Estimates from a network trained on simulations for known or invented materials:

According to ML-DFT (r2SCAN), BeIn4Se7 [C2] has an electronic polarizability αe of 51 Å³ per formula unit.
According to ML-r2SCAN+U and HSE06, Zn2VO(AsO4)2 [I4cm, tetragonal] has an electronic polarizability αe of 18 Å³ per formula unit.
According to ML-r2SCAN and r2SCAN+rVV10, ZnSe2 [C2/c] has an electronic polarizability αe of 12 Å³ per formula unit.
According to ML-r2SCAN+U and HSE06, YMoO4 [Cmmm, orthorhombic] has an electronic polarizability αe of 10 Å³ per formula unit.